Properties predicted by machine learning for materials that may not exist (not simulated directly)

ML-DFT (r2SCAN) gives a Mg2ZrO4(311) slab (C2/m, no. 12) an ionization potential of 6.08 eV.

ML-DFT (r2SCAN) predicts that a Zn3MnS4(110) slab (P2_1, no. 4) (from the bulk band edges) has an ionization potential of 6.17 eV.

ML-DFT (r2SCAN) gives HgSnS3 (C222_1, no. 20) a static dielectric constant of 13.0.

ML-DFT (r2SCAN) gives a-SiAlOxNy (Si:Al = 63:37, O:N = 89:11) (remark: a learned potential made the glass) a predicted gap with tail states of 3.99 eV.

ML-r2SCAN+rVV10 with HSE06 band edges gives a TiS2 contact to 1L PdSe2 (remark: this method failed a lab check) an electron barrier of 1.77 eV.

ML-DFT (r2SCAN) predicts that the neutral nickel vacancy (VNi) in RuNi3C (Pm-3m, no. 221) (under nickel-rich conditions) has a formation energy of 0.78 eV.

ML-DFT (PBEsol) predicts that Sr10MnRu4O20 (I4/mmm, no. 139) has a resistivity at 300 K of 67 μΩ cm.

ML-r2SCAN with HSE06 band edges predicts that the oxygen vacancy (VO) in Si3O4 (P4_2/mbc, no. 135) (at the defect's most favorable μ limit) (remark: further charges may be stable) has a formation energy with Fermi level in mid gap of 2.05 eV.

ML-r2SCAN with HSE06 band edges gives the c-BN(001)/TiSb interface (remark: this method failed a lab check) an electron barrier of 2.97 eV.

ML-DFT (r2SCAN) gives the neutral zinc vacancy (VZn) in LiZn2Ga (Pmmn, no. 59) (under zinc-rich conditions) a formation energy of 0.23 eV.

ML-r2SCAN+rVV10 gives a-HfAlOxNy (Hf:Al = 83:17, O:N = 54:46) (remark: a learned potential made the glass) a formation energy of -2.70 eV/atom.

ML-r2SCAN+D4 predicts that Sr6Mg23Bi (Fm-3m) has a formation energy of -0.13 eV per atom.